Surrogate-model predictions

## bixbyite Y2O3, nearest-neighbor pair of a Na atom at an interstitial site and Ca replacing an Y atom
estimated HSE06 results
binding energy for all-neutral constituents: 5.28 eV